La6Al2CdAg3S18 in Pna21 by ML-r²SCAN -> vibrational free energy (1000 K) -385 meV/atom
F₄KMn in I4/mcm by ML-r2SCAN shifted to the HSE06 gap -> refractive index at 589 nm (across c) 1.51